Estimates, from a fitted model

Columns: ML-estimated enthalpy of formation [eV per atom]; ML-estimated thermal conductivity [W/(m K)]; ML-estimated Debye temperature [K]
cubic Ag$_3$F$_6$La (space group Fm$\bar{3}$m, #225): -2.39, 0.63, 187
MnSn: -0.09, 8, 295
O$_5$S$_2$: -1.18, 2.6, 217
CdPtI6: -0.38, 0.67, 120
SeTa: -0.67, 11, 239
P$_{0.97}$As$_{0.03}$: -0.02, 14, 303
I$_2$O$_5$Yb$_4$: -3.16, 2.8, 244
Y2Se3: -2.14, 2.6, 246